## (112)-oriented La3Al2Sn4 surface (space group No. 47)
ML-RPBE results
RPBE adsorption energy of CO: -0.75 eV

## ZnS0.5Te0.5/CdS on InP(001)
ML-HSE06 + SOC results
remark: this method failed a lab check
Ec(CdS) - Ec(ZnS0.5Te0.5): -1.03 eV

## AgNbO3/LaIn0.5Lu0.5O3 interface on SrSnO3(001)
an ML model of a dielectric-dependent hybrid + SOC results
remark: this method failed a lab check
Ev(AgNbO3) - Ev(LaIn0.5Lu0.5O3): 0.49 eV

## Au(001) on Zr-ended CaZrO3(010) (orthorhombic perovskite structure)
ML-r2SCAN+rVV10 with HSE06 band edges results
Schottky barrier height for electrons: 2.83 eV

## Lu5Hf5Ni4Ge4 (space group P-4m2)
ML-r2SCAN results
formation energy from the elements: -0.64 eV per atom

## Al0.375Ga0.625As/In0.4375Al0.5625As0.5P0.5 on Ge(110)
ML-HSE06 + SOC results
remark: this method failed a lab check
Ec(In0.4375Al0.5625As0.5P0.5) - Ec(Al0.375Ga0.625As): -0.22 eV

## LiCaLaTeO6 (space group No. 7)
ML-HSE06 results
electronic dielectric constant: 3.52

## KCoTiS3 (space group No. 11), neutral missing S atom (v_S), sulfur-rich environment
ML-r2SCAN+rVV10 results
formation enthalpy: 3.09 eV

## LaSc6Al2Ga9 (space group No. 187)
ML-r2SCAN results
predicted energy gap: 0.00 eV

## (331)-oriented Ir2FeGe surface (space group No. 225)
ML-r2SCAN+rVV10 results
E_vac − EF: 4.89 eV

## KV3O8 (space group No. 14)
ML-r2SCAN results
Tr(κL)/3 of the isotopically pure material at 300 K (BTE, r2SCAN functional): 1.46 W/m-K

## amorphous Ti0.7Al0.3O1.59N0.18 on Si
ML-r2SCAN with hybrid band edges results
remark: a learned potential made the glass; this method failed a lab check
conduction band offset (CBO, Ti0.7Al0.3O1.59N0.18 relative to Si): 0.12 eV

## MgPt3Ni2 (space group Cmmm)
ML-r2SCAN results
predicted energy gap: 0.00 eV

## Sn(100) on MoC(10−11) (tungsten carbide structure)
ML-r2SCAN+rVV10 results
remark: this method failed a lab check
interfacial work of separation: 2.31 J m⁻²

## Mg3Al2Se6 (space group R-3m), (0001) surface
ML-r2SCAN results
ionization energy: 5.20 eV

## Sr3GaO (space group No. 221)
ML-PBEsol results
room-temperature resistivity: 49 micro-ohm cm